Machine-learning estimates for real and hypothetical materials

1. NbCr2 on InAlAs2(001): ML-r²SCAN with HSE06 band edges (remark: this method failed a lab check) E_c − E_F at the interface 0.58 eV
2. NiAg2Al (Cmmm): ML-DFT (r2SCAN) bulk resistivity at room temperature 6.1 uOhm cm
3. Y₃Ge₅/N-terminated diamond(100) interface: ML-DFT (r2SCAN) interface energy 1.97 J/m2
4. amorphous Al65As21Ca14 oxide: ML-r²SCAN+rVV10 (remark: a learned potential made the glass) Young's modulus (Y) 111 GPa
5. rhombohedral C₂Ca₆MnN₂ (R-3m): ML-DFT (r2SCAN) shear modulus μ 22.5 GPa
6. monoclinic BrCl₂Sc₂ (C2/m): ML-r²SCAN+rVV10 average electron effective mass 3.1 m_e
7. rhombohedral In₃Mo₄Se₈ (R-3m): ML-DFT (r2SCAN) plasma frequency ω_p 1.59 eV
8. orthorhombic Bi₃HoIn₂ (Pmmn): ML-r²SCAN+rVV10 formation energy -0.30 eV atom⁻¹
9. film of orthorhombic yttrium fluoride (010) on orthorhombic yttrium fluoride (101): ML-r²SCAN+rVV10 (remark: this method failed a lab check) interfacial work of separation 0.96 J/m2
10. glassy As₀.₁₂Sb₀.₀₉Se₀.₇₉: ML-hybrid DFT (HSE06) (remark: a learned potential made the glass) predicted electronic band gap ignoring tail states 1.87 eV
11. CuAu(101)/sodium tantalate (001) interface: ML-r²SCAN+rVV10 with HSE06 band edges E_c − E_F at the interface 0.45 eV
12. triclinic C₉La₂RuTa₄ (P-1): ML-DFT (r2SCAN) predicted E_g 0.00 eV
13. glassy WO₃: ML-r²SCAN with HSE06's shift (remark: a learned potential made the glass; this method failed a lab check) predicted Tauc gap 3.90 eV
14. crystalline V₃TaN₄/a-Al₂O₃ stack: ML-DFT (r2SCAN) (remark: a learned potential made the glass; this method failed a lab check) effective workfunction Φ_eff 3.53 eV
15. cubic LaZn (110) surface (Pm-3m): ML-RPBE E_ads of OH (RPBE) -1.71 eV
16. monoclinic Al₄C₆Ta₅ (Cm): ML-DFT (PBEsol) predicted E_g 0.00 eV
17. ilmenite-type sodium manganese trichloride, at 300 K: ML-r²SCAN+U+rVV10 κ_lat without phonon-isotope scattering 1.52 W/(m·K)
18. orthorhombic GaNi₆Zr₅ (Immm): ML-DFT (r2SCAN) bulk modulus K 150 GPa
19. orthorhombic B₂Mg₂Na₃O₁₄Ta₃ (Pna2₁), at 300 K: ML-DFT (r2SCAN) κ_lat without phonon-isotope scattering 2.30 W/(m·K)
20. tetragonal ordered Ga₀.₅Al₀.₅P (P-4m2), uranium atom occupying a gallium lattice site, in the growth that favours it most: ML-r²SCAN with HSE06 band edges (remark: further charges may be stable) defect formation energy with E_F halfway between the VBM and CBM 2.46 eV
21. monoclinic zinc metavanadate (C2/c): ML-r²SCAN+U shear modulus μ 29.3 GPa
22. monoclinic cesium hexachlororuthenate(IV) (P2₁): ML-DFT (r2SCAN) predicted E_g 0.44 eV
23. interface of Ba₀.₅Pb₀.₅Hf₀.₇₅Ge₀.₂₅O₃ with lead zirconate, (001) orientation, at the in-plane lattice constant of Ba₀.₅Sr₀.₅ZrO₃: an ML model of a dielectric-dependent hybrid+SOC (remark: this method failed a lab check) band offset CBM(PbZrO₃) − CBM(Ba₀.₅Pb₀.₅Hf₀.₇₅Ge₀.₂₅O₃) -0.56 eV
24. rhombohedral antimony (R-3m), dilute Ga solute: ML-r²SCAN+rVV10 enthalpy of dissolution of the solute from its elemental form 0.24 eV